Estimates, from a fitted model

# ML-estimated enthalpy of formation [eV/atom]; ML-estimated incompressibility [GPa]; ML-estimated melting point [K]; ML-estimated Debye temperature Θ_D [K]; ML-estimated thermal expansion coefficient α [ppm/K]
Li4SbH | -0.56, 28.4, 1019, 399, 31
Al3Os | -0.48, 145, 1753, 436, 9
Cd2Ge | 0.01, 59, 711, 231, 18
ZrSn (Cmcm, #63) | -0.69, 102, 1906, 297, 10
Cs1.98Na0.02O | -1.2, 18.0, 758, 113, 28
SrSiF6 | -3.8, 52, 886, 368, 21
AgSe2 | -0.08, 56, 802, 186, 15
LaEr2Ta3Cl2O11 | -3.4, 114, 1888, 356, 10
MgH8Br2O4 | -1.3, 22.9, 559, 299, 27
In2.397Mn0.5821Fe0.0059O4 (Fd-3m, #227) | -1.9, 166, 1941, 406, 8.0
Au2Sb | -0.02, 105, 878, 166, 18
Ba2DyNbV2O11 | -3.1, 76, 1652, 348, 7.2
HfIn2 | -0.27, 89, 1424, 245, 14
AgCl2 | -0.47, 26.0, 536, 162, 26
BCo5 | -0.12, 218, 1451, 468, 11
CrCoO2 | -1.8, 175, 2138, 512, 9
Ir0.49Cr0.51O2 (P42/mnm, #136) | -1.5, 267, 1732, 535, 5.3
Ga2Fe | -0.16, 125, 1054, 401, 18
Ti3Bi | -0.29, 97, 1634, 208, 12
Br8CoMn3 | -1.1, 19.6, 841, 159, 22
Zn2N6 | 0.43, 28.5, 569, 280, 23
Mg6O2F4 | -2.9, 98, 1566, 621, 17
NaAu (Pnma, #62) | -0.28, 38.7, 902, 173, 36
MgKAsO4 | -2.3, 47.7, 1344, 386, 17